Machine-learning estimates, not calculations

ML-predicted r2SCAN+rVV10 gives the ZrSi(210)/Ba(110) interface (remark: this method has passed no lab check, and failed one on pairs that react) an interfacial work of separation of 1.5 J/m2.
ML-predicted r2SCAN+rVV10 predicts that a Bi₂Te₂S(0001)/LaOF(101) stack has an interfacial work of separation of 0.3 J/m2.
ML-predicted r2SCAN+rVV10 predicts that a CoSi₂(111)/SnO₂(100) stack (remark: this method failed a lab check: work of separation) has an interfacial work of separation of 1.9 J/m2.
ML-predicted r2SCAN+rVV10 gives Pnma TiSi(210) on P2/c InNbO4(010) (remark: this method failed a lab check: work of separation) an interfacial work of separation of 1.7 J/m2.
ML-predicted r2SCAN+rVV10 gives a ThGe(100)/K₂HgO₂(001) stack (remark: this method failed a lab check: work of separation) an interfacial work of separation of 0.4 J/m2.
ML-predicted r2SCAN+rVV10 predicts that a Zr(0001)/VRh₃(100) stack has an interfacial work of separation of 5.3 J/m2.
ML-predicted r2SCAN+rVV10 gives a WC(101̄0)/fcc Co(100) stack an interfacial work of separation of 5.1 J/m2.
ML-predicted r2SCAN+rVV10 predicts that Fe(110) on N-ended Ta2N(11−21) (ε-Fe2N structure) (remark: this method has passed no lab check, and failed one on pairs that react) has an interfacial work of separation of 3.3 J/m2.
ML-predicted r2SCAN+rVV10 gives a ScTe(101̄0)/YCuS₂(001) stack (remark: this method failed a lab check: work of separation) an interfacial work of separation of 0.8 J/m2.
ML-predicted r2SCAN+rVV10 predicts that a hexagonal BN(0001)/Na₂Se(110) stack has an interfacial work of separation of 0.2 J/m2.
ML-predicted r2SCAN+rVV10 predicts that a Li₂CeN₂(0001)/Y₃TaO₇(110) stack has an interfacial work of separation of 1.2 J/m2.
ML-predicted r2SCAN+rVV10 gives Pnnm CuSe2(101) on F-43m InP(110) (remark: this method failed a lab check: work of separation) an interfacial work of separation of 0.6 J/m2.
ML-predicted r2SCAN+rVV10 predicts that P-3m1 Nd2O2Se(0001) on P63/mmc InGaO3(0001) has an interfacial work of separation of 1.2 J/m2.
ML-predicted r2SCAN+rVV10 predicts that an Ag₂F(011̄1)/Ir₄Si₅(001) stack has an interfacial work of separation of 2.5 J/m2.
ML-predicted r2SCAN+rVV10 gives a Hf₂Si(211)/LaH₂(111) stack an interfacial work of separation of 2 J/m2.
ML-predicted r2SCAN+rVV10 gives the NbB(111)/Ag(001) interface (remark: this method has passed no lab check, and failed one on pairs that react) an interfacial work of separation of 2.6 J/m2.